monoclinic TlCeMo2O8 (space group C2/m) / ML-hybrid DFT (HSE06) / predicted VBM–CBM gap 2.8 eV
monoclinic Na4SiSn3Sb2Te8 (space group C2/c) / ML-hybrid DFT (HSE06) / predicted VBM–CBM gap 0.9 eV
KTl3Be2I8 (space group P-3m1) / ML-hybrid DFT (HSE06) / predicted VBM–CBM gap 3.9 eV
Be8Se7S (space group P-1) / ML-G0W0 with spin-orbit coupling / predicted VBM–CBM gap 4.2 eV
triclinic SrYAgSnS4 (space group P-1) / ML-GW (G0W0 from r2SCAN) / predicted VBM–CBM gap 2.1 eV
Ca4ZnTe5 (space group C2) / ML-hybrid DFT (HSE06) / predicted VBM–CBM gap 2.6 eV
tetragonal In2SiSe4 (space group P4bm) / ML-hybrid DFT (HSE06) / predicted VBM–CBM gap 2.0 eV
monoclinic AgBaZrNbO6 (space group P21) / ML-DD-RSH-CAM with spin-orbit coupling / predicted VBM–CBM gap 4.4 eV
tetragonal Sr6In2Te3Se6 (space group I-4m2) / ML-DD-r2SCANH with spin-orbit coupling / predicted VBM–CBM gap 2.4 eV
CsTlZnGeTe4 (space group Fdd2) / ML-hybrid DFT (HSE06) / predicted VBM–CBM gap 1.5 eV
triclinic Sr2Ge2AlF12 (space group P-1) / ML-hybrid DFT (HSE06) / predicted VBM–CBM gap 5.4 eV
triclinic AuRe8Pt8Se8Cl31 (space group P1) / ML-HSE06+D3 / predicted VBM–CBM gap 1.7 eV
hexagonal Sr5Ge2Ru3O17 (space group P63/m) / ML-hybrid DFT (HSE06) / predicted VBM–CBM gap 1.9 eV
trigonal KNiIrCl6 (space group P312) / ML-hybrid DFT (HSE06) / predicted VBM–CBM gap 3.5 eV
monoclinic NaNiO2(ClO3)2·H2O (space group P21) / ML-hybrid DFT (HSE06) / predicted VBM–CBM gap 3.1 eV
tetragonal CaCdCrO(PO4)2 (space group P41) / ML-hybrid DFT (HSE06) / predicted VBM–CBM gap 3.1 eV
tetragonal Hf2NiRuAs2 (space group I-42d) / ML-GW (G0W0 from r2SCAN) / predicted VBM–CBM gap 0.8 eV
triclinic La4Y2O9 (space group P1) / ML-G0W0 with spin-orbit coupling / predicted VBM–CBM gap 5.6 eV
orthorhombic HfZr4TaC3N3 (space group Pnma) / ML-hybrid DFT (HSE06) / predicted VBM–CBM gap 0.0 eV
monoclinic La8Cr8O19 (space group Cm) / ML-G0W0 with spin-orbit coupling / predicted VBM–CBM gap 1.7 eV
Hf5Pu3N8 (space group R-3m) / ML-hybrid DFT (HSE06) / predicted VBM–CBM gap 0.0 eV
cubic NbFeOsAl (space group F-43m) / ML-hybrid DFT (HSE06) / predicted VBM–CBM gap 0.8 eV
BaSr3Y4As8O32 (space group P21) / ML-hybrid DFT (HSE06) / predicted VBM–CBM gap 4.9 eV
tetragonal La2CuAg3Al4 (space group P-4m2) / ML-hybrid DFT (HSE06) / predicted VBM–CBM gap 0.0 eV
rhombohedral Fr2PuI2Cl4 (space group R-3c) / ML-hybrid DFT (HSE06) / predicted VBM–CBM gap 1.8 eV
orthorhombic Ga2AlSe2S2 (space group Amm2) / ML-hybrid DFT (HSE06) / predicted VBM–CBM gap 2.6 eV
orthorhombic NaCoHf2O6 (space group Imm2) / ML-evGW0 / predicted VBM–CBM gap 3.1 eV
tetragonal HgZn16Be15O32 (space group I-4m2) / ML-HSEsol / predicted VBM–CBM gap 3.6 eV
trigonal K3U2NpO9 (space group P-3m1) / ML-hybrid DFT (HSE06) / predicted VBM–CBM gap 2.9 eV
monoclinic Rb2SnP2 (space group Cc) / ML-HSE06 with spin-orbit coupling / predicted VBM–CBM gap 1.8 eV
Sc2SeS2 (space group Immm) / ML-HSE06+D3 / predicted VBM–CBM gap 2.1 eV
triclinic C15H16O4S (space group P-1) / ML-hybrid DFT (HSE06) / predicted VBM–CBM gap 4.1 eV